Estimates, from a fitted model

Columns: ML-estimated longitudinal acoustic velocity [km/s]; ML-estimated ΔH_f [eV per atom]
ErNi₀.₉₆Co₀.₀₄Sb: 4.48 -0.9
K0.75Na2.25InP2: 4.23 -0.53
Ni4Sb10.79Sn1.21: 4.23 -0.19
Ti₂AlCe₀.₅₄N₀.₄₆: 6.3 -0.75
Ca₀.₈Sr₀.₂Ni₂P₂H₄O₁₀: 6.5 -2.0
Cs2Ni2AgF7: 4.01 -2.4
ZnPdNi₀.₈Ru₁.₂As₂: 4.94 -0.37
WC₀.₃B₁.₇: 6.8 -0.29
LaSbMg: 4.23 -0.9
Y₄GaAsS₉: 5.1 -1.7
Ba₀.₉₂Ni₄Sn₃.₉₉Sb₈.₀₁ (Im3̄): 4.23 -0.31